A fitted model's guesses:

SrSnO3/BiLuO3 on BaSn0.5Ti0.5O3(001) by an ML model of a dielectric-dependent hybrid with spin–orbit coupling (remark: this method failed a lab check) -> conduction band offset E_c(BiLuO3) − E_c(SrSnO3) 1.11 eV
Ba0.5Ca0.5HfO3–SrHf0.75Ti0.25O3 heterointerface, strained to BaZr0.25Ti0.75O3 (001) by an ML model of a dielectric-dependent hybrid with spin–orbit coupling (remark: this method failed a lab check) -> conduction band offset E_c(SrHf0.75Ti0.25O3) − E_c(Ba0.5Ca0.5HfO3) -0.93 eV
β-Al1.5Ga0.5O3–β-Al0.75In0.5Ga0.75O3 heterointerface, strained to β-Al0.5Ga1.5O3 (−201) by an ML model of a dielectric-dependent hybrid with spin–orbit coupling (remark: this method failed a lab check) -> conduction band offset E_c(β-Al0.75In0.5Ga0.75O3) − E_c(β-Al1.5Ga0.5O3) -1.13 eV
CaZr0.25Sn0.75O3–SrTiO3 heterointerface, strained to PbHf0.25Ti0.75O3 (001) by an ML model of a dielectric-dependent hybrid with spin–orbit coupling (remark: this method failed a lab check) -> conduction band offset E_c(SrTiO3) − E_c(CaZr0.25Sn0.75O3) -1.33 eV
Sr0.5Ca0.5TiO3–SrTiO3 heterointerface, strained to Ba0.5Ca0.5TiO3 (001) by an ML model of a dielectric-dependent hybrid with spin–orbit coupling (remark: this method failed a lab check) -> conduction band offset E_c(SrTiO3) − E_c(Sr0.5Ca0.5TiO3) -0.07 eV
Ba0.5Sr0.5HfO3/Na0.5Ag0.5SbO3 on KTa0.5Nb0.5O3(001) by an ML model of a dielectric-dependent hybrid with spin–orbit coupling (remark: this method failed a lab check) -> conduction band offset E_c(Na0.5Ag0.5SbO3) − E_c(Ba0.5Sr0.5HfO3) -3.58 eV
β-Al0.5In0.25Ga1.25O3–β-AlIn0.25Ga0.75O3 heterointerface, strained to β-Al0.5Ga1.5O3 (010) by an ML model of a dielectric-dependent hybrid with spin–orbit coupling (remark: this method failed a lab check) -> conduction band offset E_c(β-AlIn0.25Ga0.75O3) − E_c(β-Al0.5In0.25Ga1.25O3) 0.41 eV
β-Al0.75Ga1.25O3/β-AlIn0.5Ga0.5O3 on β-Ga2O3(−201) by an ML model of a dielectric-dependent hybrid with spin–orbit coupling (remark: this method failed a lab check) -> conduction band offset E_c(β-AlIn0.5Ga0.5O3) − E_c(β-Al0.75Ga1.25O3) -0.28 eV